Estimated by a model fitted to DFT

Crystal; Functional; Remark; Work of separation [J/m²]
TbMg(111) [Pm-3m] deposited on La4Ti3O12(0001) [R-3]; ML-r2SCAN+rVV10; this method failed a lab check: work of separation; 2.09
Ar(100) [Fm-3m] deposited on SiO2(001) [I-42d]; ML-r2SCAN+rVV10; -; 0.13
P213 FeSi(110) on P42/mnm CoF2(101); ML-r2SCAN+rVV10; -; 0.99
Sr(0001) [P6_3/mmc] deposited on CaMoO4(001) [I4_1/a]; ML-r2SCAN+rVV10; this method failed a lab check: work of separation; 1.04